{"compound": "MgNi2PdSi2", "space_group": "P-3m1, No. 164", "method": "ML-r2SCAN meta-GGA", "predicted band gap [eV]": 0.00}